Estimates from a network trained on simulations for possibly hypothetical materials (not simulated directly)

ML-r2SCAN+rVV10 gives BTeI (space group C2/m) a distance to the next conduction band of 0.55 eV.
ML-r2SCAN+U gives monoclinic Pd2SnF8 (space group No. 12) a predicted least direct gap slope with log volume of 0.13 eV.
ML-r2SCAN gives Rh3AuP4 (space group Pm) an interband ε2 (5 eV) of 11.7.
ML-r2SCAN predicts that tetragonal Fe2Co4ZnAl (space group No. 123) has a least unscreened plasma energy over polarisations of 5.04 eV.
ML-r2SCAN gives orthorhombic V6Mo5Mn (space group No. 71) an elastic constant (C66) of 62.8 GPa.
ML-r2SCAN+rVV10 predicts that orthorhombic Mo2Ir3RuO15 (space group No. 71) has a density of 7.41 g/cm³.
ML-r2SCAN+rVV10 shifted to the HSE06 gap gives monoclinic Rb2AcI2Br4 (space group No. 12) a Abbe number of 19.1.
ML-r2SCAN predicts that triclinic Zr23S32 (space group No. 1) has an elastic constant (C12) of 50 GPa.
ML-r2SCAN+U predicts that triclinic CdMn2(AsO4)2 (space group No. 2) (T = 300 K) has a lattice thermal conductivity of 1.68 W/(m K).
ML-r2SCAN+rVV10 gives Ca5In5As2S10 (space group R-3m) a permittivity at 633 nm (ε2) of 0.1.
ML-r2SCAN+rVV10 predicts that tetragonal SrGe2As2 (space group No. 105) has a hole mass (in the ab plane) of 0.291 m_e.
ML-r2SCAN+U shifted to the HSE06 gap predicts that monoclinic MnCrC2O10 (space group No. 9) has a direct absorption at 589 nm of 0.0 per μm.
ML-r2SCAN+rVV10 gives rhombohedral Tl3Sc3NpS8 (space group No. 166) a distance to the next conduction band of its spin of 0.03 eV.
ML-r2SCAN predicts that trigonal ScCo2ZnGe2 (space group No. 164) has a cohesive energy of 4.09 eV/atom.
ML-r2SCAN shifted to the HSE06 gap gives trigonal BaWTeO6 (space group No. 149) a predicted onset above band gap of 0.364 eV.
ML-r2SCAN+rVV10 predicts that trigonal Sb2S (space group No. 164) has a hydrostatic bulk modulus of 30 GPa.